compound; space group; system; method; remark; result
TaSe2–single-layer PtSe2 interface; -; -; ML-r2SCAN+rVV10; -; W_ad (unrelaxed) 0.3 J m⁻²
Sr2P2S6; P21/c, no. 14; P-site vacancy (VP), under the most favorable growth conditions for the defect; ML-r2SCAN+rVV10 with HSE06 band edges; further charges may be stable; defect formation energy with E_F halfway between the VBM and CBM 1.9 eV
Sc3Si4Bi3; Pmmm, no. 47; -; ML-r2SCAN+rVV10; -; plasma frequency ω_p 4.5 eV
Ti3MnSn3S13; P-42m; (102) surface; ML-r2SCAN+rVV10; -; γ_surf 0.5 J m⁻²
β-(InxGa1−x)2O3 (x = 0.125)/β-(InxGa1−x)2O3 (x = 0.25), strained to β-Ga2O3 (001); -; -; an ML model of a dielectric-dependent hybrid + SOC; this method failed a lab check; E_v(β-In0.25Ga1.75O3) - E_v(β-In0.5Ga1.5O3) -0.1 eV
Mg30TiCoGeO34; P21; -; ML-r2SCAN+U; -; shear modulus of elasticity 116 GPa
Cs2CuTaSe4; Fddd; -; ML-r2SCAN+rVV10; -; B_0 19 GPa
R-3m PdCoO2(0001) on Pmn21 Cu2CdSiS4(010); -; -; ML-r2SCAN+rVV10 with HSE06 band edges; this method failed a lab check; n-SBH 1.2 eV
alpha-pentalithium aluminate; -; Si substituting for Al (SiAl); ML-HSE06; further charges may be stable; E(+/0) - E_VBM 5.9 eV
YSi2Sn2BiS; Amm2, no. 38; -; ML-HSE06; -; predicted bandgap 0.0 eV
RbNb3O8 (rubidium niobium oxide); P21/m, no. 11; -; ML-r2SCAN; -; predicted bandgap 3.6 eV
ScNbPd4Cu2 intermetallic; R-3m, no. 166; -; ML-r2SCAN; -; heat of formation -0.4 eV per atom
Sr6ScAlB6O18; R-3, no. 148; Zr substituting for Sc (ZrSc), under the most favorable growth conditions for the defect; ML-r2SCAN with HSE06 band edges; further charges may be stable; defect formation energy with E_F halfway between the VBM and CBM -0.2 eV
Ru host with C solute at T = 600 K; -; -; ML-r2SCAN; -; free energy of grain boundary segregation -1.1 eV
RbLiCdTe2 (rubidium lithium cadmium telluride); Cmc21, no. 36; -; ML-r2SCAN+rVV10; -; B_0 23 GPa
silver vanadium trioxide (AgVO3); P21, no. 4; -; ML-r2SCAN; -; ε_∞ (r2SCAN) 5.0